Estimates, from a fitted model

Columns: ML-estimated Debye temperature θ_D [K]; ML-estimated melting point [kelvin]
GdAl$_3$ 360, 1656
Ag$_2$CdI$_4$ 91, 620
CaB2N 740, 2008
Ce$_{0.04}$La$_{0.96}$AgSb$_2$ 250, 1466
Y$_2$Cu$_3$Au$_7$ 210, 1368
PPd$_3$Pb$_2$ 170, 962
Zn2Ti2Sm2SeF2 280, 1601
NiIr$_2$Te$_{3.82}$S$_{0.18}$ 190, 1284
LaIn$_2$Ir$_3$ 260, 1994
Ga$_2$Sb 210, 532
Ag0.58Fe0.42 (Fm-3m) 250, 1167
Nb20.4Ir3.99Ru1.71Ge3.9 370, 2212
Mn3RhSi 470, 1553
CaSi$_3$Ni 490, 1417
K0.5Cs0.5MnSb 170, 1125
CeZnGe 300, 1607